Compound	Functional	Remark	Work of separation per unit area [J m⁻²]
cubic SnF3 (110)/cubic Laves phase YPt2 (110) interface	ML-r2SCAN+rVV10	this method failed a lab check	2.3
P42/mnm CrO2(100) on P42/nmc ZrO2(100), fit 2	ML-r2SCAN+rVV10	this method failed a lab check	1.1
P63/mmc Ti2InN(10-10) on C2/c BiVO4(010)	ML-r2SCAN+rVV10	this method failed a lab check	1.4
cubic scandium monosulfide (100)/tetragonal strontium orthotitanate (001) interface, coincidence cell 2	ML-r2SCAN+rVV10	this method failed a lab check	0.9
indium monoselenide (0001) (P-6m2)/orthorhombic iron diselenide (001) interface	ML-r2SCAN+rVV10	this method failed a lab check	0.3
monoclinic Nb2Se3 (10-1)/fcc nickel (111) interface, coincidence cell 2	ML-r2SCAN+rVV10	this method failed a lab check	1.5
bcc molybdenum (110)/indium monoselenide (0001) (P63/mmc) interface	ML-r2SCAN+rVV10	this method failed a lab check	1.6
cubic argon (100)/orthorhombic germanium selenide (001) interface	ML-r2SCAN+rVV10	this method failed a lab check	0.1
cubic zirconium oxysulfide (110)/hexagonal hafnium (0001) interface	ML-r2SCAN+rVV10	this method failed a lab check	2.7
orthorhombic potassium aurate (011)/orthorhombic calcium titanate (010) interface	ML-r2SCAN+rVV10	this method failed a lab check	1.1
trigonal hafnium ditelluride (0001)/wurtz-kesterite Ag2ZnSiS4 (010) interface	ML-r2SCAN+rVV10	this method failed a lab check	0.3
Pmmn RuB2(110) on Pnma GeSe(100)	ML-r2SCAN+rVV10	this method failed a lab check	1.1
hexagonal tungsten diselenide (0001)/cubic potassium oxide (111) interface, coincidence cell 2	ML-r2SCAN+rVV10	this method failed a lab check	0.3
hexagonal cobalt (0001)/tetragonal BaAu2O4 (112) interface	ML-r2SCAN+rVV10	this method failed a lab check	3.3
Fm-3m PbTe(100) on P-3m1 Cs2PtC2(10-10)	ML-r2SCAN+rVV10	this method failed a lab check	0.3
Fm-3m NaCl(100) on Pm-3m Sr3BiN(100), fit 2	ML-r2SCAN+rVV10	this method failed a lab check	0.5
P42/mnm MgF2(101) on P4/nmm NdOCl(001)	ML-r2SCAN+rVV10	this method failed a lab check	0.5
cubic gallium arsenide (110)/antifluorite potassium telluride (110) interface	ML-r2SCAN+rVV10	this method failed a lab check	0.4
CrB-type nickel monoboride (010)/α-Mg3Sb2 (01-11) interface, coincidence cell 2	ML-r2SCAN+rVV10	this method failed a lab check	1.3
cubic Laves phase HfMo2 (111)/tetragonal potassium tetrachloroplatinate (111) interface	ML-r2SCAN+rVV10	this method failed a lab check	2.3
pyrite-type ruthenium ditelluride (110)/scandium arsenide (110) (F-43m) interface	ML-r2SCAN+rVV10	this method failed a lab check	1.4
hexagonal lead iodide (0001) [4H polytype]/6H silicon carbide (0001)A interface, coincidence cell 2	ML-r2SCAN+rVV10	this method failed a lab check	0.5
tetragonal CoGa3 (001)/rock-salt magnesium oxide (100) interface	ML-r2SCAN+rVV10	this method failed a lab check	0.8
α-Ta (110)/orthorhombic barium hydride (100) interface	ML-r2SCAN+rVV10	this method failed a lab check	2.0